These calculated values have been blurred a little, so none is exact.

As for a Σ19(331) grain boundary in Rh, second form, with O for its tight atom, the segregation energy normalised per defect with approximate r²SCAN comes out at about -1.3 eV.
Evaluating the segregation energy normalised per defect for a Σ9(221) grain boundary in Cu with C in hole 1 and O for its roomy atom and S for its tight atom with approximate r²SCAN (Ansatz, on a learned potential's structure, mesh ang: 32) gives about -1.01 eV.
We report the approximate r²SCAN (VASP, on a learned potential's structure, cutoff ev: 450, mesh ang: 32, semicore: True) segregation energy normalised per defect for the O-doped Ru (10-13) GB (interstitial positions 1 and 2 plus the small-volume substitutional position) as -1.08 eV.
The short answer is that the approximate LDA (Quantum ESPRESSO, on a learned potential's structure) segregation energy normalised per defect for a Σ = 5 (210) CSL boundary of Cu in its second atomic arrangement with S inserted in cavity no. 2 is about -1.0 eV.
Approximate LDA (VASP, on a learned potential's structure, mesh ang: 32) puts the segregation energy normalised per defect for a Σ7(123) grain boundary in Ir with Si at interstitial site 2 and C at interstitial site 3 at -0.81 eV.
We report the approximate LDA (VASP, on a learned potential's structure) segregation energy normalised per defect for a Σ5 twist (100) grain boundary in Cu with its tight atom taken out as about -0.13 eV.
Approximate r²SCAN (Ansatz, relaxing) segregation energy normalised per defect for a Σ17(223) grain boundary in Cu with Si in hole 1 and Si in hole 2: -0.40 eV.
In this work, the segregation energy normalised per defect for the W Σ13(510) GB (2× supercell) with interstitial S at site 3 and substitutional S at the compressed site at the approximate LDA (VASP, on a learned potential's structure) level is about -1.5 eV.
With approximate LDA (Quantum ESPRESSO, on a learned potential's structure, mesh ang: 32), the segregation energy normalised per defect for the Ru(10-12) GB with S_Ru at the expanded site is -0.97 eV.
